Approximate values: calculated results with some random noise added.

Note on C on S's site next to a vacancy of S in 2H-MoS2 (P63/mmc): binding energy E_b (neutral pair from neutral constituents, positive if bound) with approximate HSE06 is about 0.8 eV.
In the case of Li on Zn's site next to Li on Zn's site in wurtzite ZnO (P63mc) (remark: Li_Zn probably holds its hole too weakly here), the binding energy E_b ((Li_Zn–Li_Zn)^2- formed from Li_Zn^- + Li_Zn^-, positive if bound) from approximate PBE0 is about -0.8 eV.
With the approximate r2SCAN functional, the three-dimensional diffusion barrier (upper limit) for F interstitial migration in gallia (C2/m, β-phase, 1- charge state) works out to about 1.7 eV.
Using approximate HSE06, we find that the charge-state transition level (0/-) under the CBM for the Ga-Ta pair (Ga_Zr–Ta_Zr) in monoclinic zirconium oxide is 0.38 eV.
For the charge-state transition level (0/-) referenced to the VBM of W on Hf's site next to interstitial O in monoclinic HfO2 (P21/c), approximate r2SCAN yields about 3.47 eV.
Note that the approximate HSE06 segregation energy from bulk Si for substitutional B on Ge or Si sites at the Si0.5Ge0.5/Si(001) interface (1.69×10¹⁴ atoms/cm²) (remark: the alloy is an ordered stand-in) is -0.28 eV.
Checked the approximate HSE06 segregation energy from bulk Si for Cl as an interstitial at the interface of Si on Si0.75Ge0.25(001) (1.66×10¹⁴ per cm²) (remark: the alloy is an ordered stand-in) and got 0.07 eV.
The value we adopt for the approximate r2SCAN+rVV10 with HSE06 band edges valence band offset ΔE_v (positive if lower in InOF) of a Cu2O(110)/InOF(101) heterostructure is about 2.56 eV.
For Cr interstitial migration in strontium titanium oxide (I4/mcm, tetragonal, 2+ charge state, unpaired electrons: 4) (remark: The search reached its limit of time before it had tried every likely hop, so a lower path is likelier than usual; The lowest form's or the saddle's largest moves, in the smaller cell and then in HSE06, add up to over 0.8 Å, so HSE06's value is less sure), the energy barrier for three-dimensional migration expected from approximate r2SCAN is 1.43 eV.
